A fitted model's guesses for known or invented materials (not first-principles results)

[ML-r2SCAN+rVV10 with HSE06 band edges] SrHfO₃(001) covered by K(110): electron Schottky barrier = 1.01 eV
[ML-r2SCAN meta-GGA] tetragonal YBiPd₄Au₁₂ (space group P4/mmm): bare plasma frequency ωpl = 4.51 eV
[ML-r2SCAN+rVV10] cubic CdS(110) covered by Bi(011̄2) (remark: this method failed a lab check): ideal work of separation (W_sep) = 0.39 J/m2
[ML-r2SCAN meta-GGA] rhombohedral TiNbP₂IrRh (space group R3̄m): ΔHf = -0.94 eV per atom
[an ML model of a dielectric-dependent hybrid+SOC] CaHfO₃/CaSnO₃ heterojunction, strained to AgNbO₃ (001) (remark: this method failed a lab check): conduction band offset ΔEc (positive if lower in CaHfO₃) = -2.07 eV
[ML-r2SCAN with HSE06's shift] amorphous 85TeO₂–15BaO (mol%) (remark: a learned potential made the glass; this method failed a lab check): estimated E_Tauc = 3.62 eV
[ML-HSE06+SOC] GaAs₀.₃₇₅Sb₀.₆₂₅/In₀.₅₆₂₅Ga₀.₄₃₇₅P heterojunction, strained to GaAs (110) (remark: this method failed a lab check): valence band offset ΔEv (positive if lower in In₀.₅₆₂₅Ga₀.₄₃₇₅P) = 1.23 eV
[ML-r2SCAN meta-GGA] (101̄1)-oriented rhombohedral PbMg₂ZrO₆ surface (space group R3̄): surface energy = 1.32 J/m2
[ML-HSE06 hybrid DFT] monoclinic Sr₅SnSe₆ (space group C2/m): estimated band gap = 2.80 eV
[ML-r2SCAN meta-GGA] (001)-oriented tetragonal Ta₅Pd surface (space group P4/mmm): WF = 4.33 eV
[ML-r2SCAN meta-GGA] (110)-oriented tetragonal AlPt surface (space group P4/nmm): surface energy = 1.25 J/m2
[ML-r2SCAN+rVV10] ThN(100) covered by Ag₃Ge(001) [Pmmn] (remark: this method failed a lab check): ideal work of separation (W_sep) = 1.90 J/m2
[ML-r2SCAN+rVV10] Sc8Sb3As6PO2 (space group Pc): bare plasma frequency ωpl = 2.18 eV
[ML-r2SCAN with HSE06 band edges] CuGaTeS (space group Cc), Al on Cu's site, in the growth that favours it most (remark: further charges may be stable): formation energy with the Fermi level at midgap = 1.85 eV
[ML-r2SCAN with HSE06 band edges] YIn on GaN(0001) (remark: this method failed a lab check): electron Schottky barrier = 0.97 eV
[ML-r2SCAN+U] (001)-oriented monoclinic CoScZrO₅ surface (space group P2): ionization potential = 6.30 eV
[ML-r2SCAN+rVV10] amorphous 47.9SiO₂–45.7TiO₂–6.4La₂O₃ (mol%) (remark: a learned potential made the glass): Young modulus = 80 GPa
[ML-HSE06 hybrid DFT] rhombohedral Na₆NpO₆ (space group R3̄): ε_inf = 2.87
[ML-r2SCAN meta-GGA] (001)-oriented orthorhombic S₃Ga₄ surface (space group Immm): WF = 4.41 eV
[ML-r2SCAN meta-GGA] Y3NiRh (space group P21/m): bare plasma frequency ωpl = 2.37 eV
[ML-r2SCAN meta-GGA] tetragonal germanium dioxide (GeO₂) (space group I4/m), (110) facet: ionization potential = 8.28 eV
[ML-r2SCAN meta-GGA] orthorhombic Mg₂Al₆O₁₁ (space group Pnnm): effective hole mass = 6.3 m0
[ML-r2SCAN+rVV10] orthorhombic Zr₂SnO₅ (space group Cmcm): estimated band gap = 2.49 eV
[ML-HSE06 hybrid DFT] BaTe3 (space group P-421m), Br on Te's site (remark: further charges may be stable): E(+/0) - E_VBM = 0.93 eV